According to ML-r²SCAN+rVV10 with HSE06 band edges, the cubic Ba3SnO (100)/cubic SiC2N4 (111) interface (remark: this method failed a lab check) has an electron barrier of 1.95 eV.

At the ML-r2SCAN level, a neutral Sn vacancy in TbAgSn in P63mc (Sn-rich) shows a defect formation energy of 3.26 eV.

At the ML-r2SCAN level, AuP2 in P2_1/c shows an electronic permittivity of 16.8.

At the ML-r²SCAN with HSE06 band edges level, the Ti3Pd5/c-BN (110) contact (remark: this method failed a lab check) shows an electron barrier of 3.09 eV.

At the ML-HSE06 level, the (011) surface of Y4Sm2Ge6O21 in P2_1/c (from the bulk band edges) (remark: 4f levels left out) shows an ionization energy of 7.96 eV.

At the ML-r²SCAN+rVV10 level, MnNa2Se2 in P-4 (remark: without LO-TO splitting) shows a top optical phonon of 240 cm-1.

According to ML-r²SCAN+rVV10, Cu2BaSe2 in Pnma has an energy of formation of -1.05 eV/atom.

According to ML-r2SCAN, the (10-12) surface of CrNbC2 in P6_3/mmc has a surface energy of 2.24 J/m2.

At the ML-r2SCAN level, RhMg3Ca2 in R-3m shows a plasma frequency of 4.40 eV.

According to an ML model of a learned potential, Si–Sc–La–O–N glass (21.4 at.% Si, 9.6 at.% Sc, 7.3 at.% La, 48.7 at.% O and 13 at.% N) has a density of 3.73 g/cm³.

At the ML-r2SCAN level, CaInTe glass (atomic ratio Ca:In:Te = 32:7:61) (remark: a learned potential made the glass) shows a static dielectric constant of 18.5.

According to ML-r²SCAN+rVV10, AcBr2F in C2/m has a mean lattice thermal conductivity with one isotope of each element at 300 K by the Boltzmann equation in r2SCAN of 1.76 W/(m K).

According to ML-r2SCAN, BiZn7Ba2 in P-4m2 has an estimated band gap of 0.00 eV.

At the ML-HSE06 level, Pt3Nd2Sr6O12 in P2_1/m (remark: 4f levels left out) shows an estimated band gap of 2.47 eV.

At the ML-r2SCAN level, RuRh5Al6 in Immm shows a plasma frequency of 4.34 eV.

At the ML-r²SCAN+rVV10 level, the (20-1) surface of Au7Fe2Nb in C2/m shows a surface energy of 1.41 J/m2.

According to ML-r²SCAN with HSE06 band edges, Zr5Te4 on Si(001), with segregated P (remark: this method failed a lab check) has an electron barrier of 0.35 eV.

According to ML-r2SCAN, the (0001) surface of AuSc4Co12Ni6In2B10 in R3m has an adsorption energy of O by r2SCAN of 0.84 eV.

According to ML-PBEsol, La4GeSe3 in I4/mmm has a bulk modulus of 71 GPa.

According to ML-r2SCAN, Hf2GeN4 in Cmmm has an energy of formation of -1.14 eV/atom.

According to ML-r²SCAN with HSE06 band edges, S-site As (As_{S}) in Cu2SrS2 in I4_1/amd (remark: further charges may be stable) has a transition level above valence band (+1/0) of 0.35 eV.

According to ML-r²SCAN and HSE06, Co2KCr3Se8 in R-3m has a static permittivity of 12.9.

According to ML-r²SCAN and r²SCAN+rVV10, V6InSe8 in P-1 has a static permittivity of 25.8.

At the ML-r2SCAN level, the (112) surface of In2ZrLa in Cmcm shows an adsorption energy of H by r2SCAN of -0.98 eV.

According to ML-r2SCAN, the GdB6/Ge (111) contact has an interface energy of 0.94 J/m².

At the ML-r2SCAN level, La2NCl2F in Ibam (temperature: 300) shows a mean lattice thermal conductivity with one isotope of each element at 300 K by the Boltzmann equation in r2SCAN of 2.60 W/(m K).

At the ML-r²SCAN+rVV10 with HSE06 band edges level, Cmcm Gd3NbO7(100) on F-43m LiAlGe(110) (remark: 4f levels left out) shows a valence offset (film less substrate) of -4.18 eV.

According to ML-r²SCAN+rVV10, Im-3m Mo(110) on Cmcm FeAl6(001) (remark: this method failed a lab check) has a work of separation of 4.16 J/m².

According to ML-r2SCAN, Sn2Bi2O7 in Fd-3m has a hole mass of 3.9 m_e.

At the ML-r2SCAN level, Remeika phase Sn13Rh4Sr3 shows an estimated band gap of 0.00 eV.

At the ML-r²SCAN+rVV10, quasi-harmonic to first order level, Li2NaP in Fm-3m shows a mean linear thermal expansion at 300 K by r2SCAN of 32.9 10⁻⁶/K.

At the ML-r2SCAN level, Zr8Bi2S in C2/m shows a shear modulus of 39.0 GPa.